# Approximate values from a learned model (not calculations)

Q: What does ML-r2SCAN+rVV10 give for MnB12H12 (C2/m)?
A: The effective mass of electrons is 6.0 m_0.

Task: estimate the ML-r2SCAN+U+rVV10 result for Li6MnCl8 (Fm-3m).
Answer: effective mass of electrons 4.9 m_0

Task: estimate the ML-r2SCAN+rVV10 result for EuBr2 (Pnma).
Answer: effective mass of electrons 0.54 m_0

Task: estimate the ML-r2SCAN, without spin-orbit coupling, over all directions result for Li5TaO5 (I4cm).
Answer: effective mass of electrons 0.92 m_0